Surrogate-model predictions

zinc-blende GaAs in F-43m, 1NN complex of substitutional P on the Ga site with one As atom in place of a host Ga atom / ML-HSE06 / binding energy, neutral complex from neutral partners: 0.46 eV
beta-Si3N4, nearest-neighbour pair of Hf at a site normally held by Si and As occupying one Si site / surrogate HSE06 / complex binding energy with E_F at the conduction band's bottom: -0.55 eV
4H-SiC, complex of Cu occupying one C site and B occupying one C site at nearest-neighbour separation / estimated HSE06 / binding energy (positive if they attract) (B_C(-1) + Cu_C(-2) → B_C–Cu_C(-3)): -0.45 eV
wurtzite ZnO in P63mc, complex of Sr replacing a Zn atom and interstitial Ni / estimated HSE06 / binding energy (attraction positive) for Sr_Zn(0) + Ni_i(0) → Sr_Zn–Ni_i(0): 0.06 eV
germanium, Cl on Ge's site next to Sb on Ge's site / surrogate HSE06 / neutral-state association energy: 1.17 eV
wurtzite AlN, Si_Al substitution next to a W_Al substitution / ML-HSE06 / binding energy (positive if they attract) (Si_Al(+1) + W_Al(+3) → Si_Al–W_Al(+4)): -1.66 eV
zinc-blende ZnSe, nearest-neighbor pair of an extra, interstitial Fe atom and a F atom at an interstitial site / surrogate HSE06 / complex binding energy, F_i(-1) + Fe_i(0) → F_i–Fe_i(-1): 0.26 eV
wurtzite GaN in P63mc, tungsten atom occupying a gallium site beside rhenium replacing a gallium atom / ML-estimated HSE06 / fixed-charge binding energy (q = 0): 1 eV
polar orthorhombic HfO2, substitutional niobium on the hafnium sublattice next to a lithium atom at an interstitial site / ML-HSE06 / association energy for Nb_Hf(-1) + Li_i(+1) → Nb_Hf–Li_i(0): 0.5 eV
alpha-Al2O3 in R-3c, complex of C at an O site and S substituting for O / surrogate HSE06 / charge-neutral pair binding energy: 1.26 eV
c-Si, Cl interstitial in the first coordination shell of the Au-on-Si substitution / ML-estimated HSE06 / energy lowering upon pairing, Au_Si(0) + Cl_i(+1) → Au_Si–Cl_i(+1): 0.85 eV
zinc-blende InP, single Mo atom replacing In as a nearest neighbour of Zn at a site normally held by In / ML-predicted HSE06 / binding energy of the +1 complex: 0.56 eV
monoclinic ZrO2, Si_Zr-Cu_i pair / estimated HSE06 / complex binding energy, Si_Zr(0) + Cu_i(-1) → Si_Zr–Cu_i(-1): 1.6 eV
hexagonal La2O3, P occupying one O site and an extra Co atom between lattice sites on neighbouring sites / estimated HSE06 / energy released by the reaction P_O(-1) + Co_i(0) → P_O–Co_i(-1): 0.55 eV
rutile TiO2 in P42/mnm, Cu_Ti-Fe_Ti pair / estimated HSE06 / stabilization energy of the pair in Cu_Ti(-1) + Fe_Ti(-1) → Cu_Ti–Fe_Ti(-2): 0.22 eV
bixbyite In2O3, nearest-neighbour pair of S at a site normally held by O and P at a site normally held by O / estimated HSE06 / pair binding energy at total charge +7: -1.67 eV